Values estimated by a neural network for materials that may not exist (not simulated directly).

| compound | symmetry | case | method | remark | (0/+) charge transition level below the CBM [eV] |
|---|---|---|---|---|---|
| orthorhombic Al3LaO7Sr | Cmm2 | V_Al center | ML-HSE06 | further charges may be stable | 4.32 |
| CsNaLiAlO3 | Ama2 | interstitial H | ML-HSE06 | further charges may be stable | 1.62 |
| monoclinic O5V2 | Cc | Mo_V center | ML-HSE06 | further charges may be stable | 0.31 |
| monoclinic CdSe2Zn | Cm | Cr_Zn center | ML-HSE06 | further charges may be stable | 1.34 |
| tetragonal AlNbO4 | I41md | H_i center | ML-r2SCAN with HSE06 band edges | further charges may be stable | 0.51 |
| monoclinic AsN2PZn2 | P21/m | B_As center | ML-r2SCAN with HSE06 band edges | further charges may be stable | 2.23 |
| rhombohedral H3Rb | R-3c | Rb_i center | ML-r2SCAN with HSE06 band edges | further charges may be stable | 0.34 |
| orthorhombic Cd4STe3 | Pmn21 | Tm_Cd center | ML-r2SCAN+rVV10 with HSE06 band edges | further charges may be stable; 4f levels left out | 0.00 |
| orthorhombic ClGaSe | Pnnm | V_Cl center | ML-DD-RSH-CAM | further charges may be stable | 1.99 |
| monoclinic CdPSb | C2 | H_i center | ML-HSE06 | further charges may be stable | 0.00 |
| rhombohedral As4HgIn4Se | R3m | Ca_Hg center | ML-r2SCAN+rVV10 with HSE06 band edges | further charges may be stable | 0.46 |
| Au2(SeO3)2(SeO4) | Cmc21 | N on O's site | ML-r2SCAN+rVV10 with HSE06 band edges | further charges may be stable | 1.65 |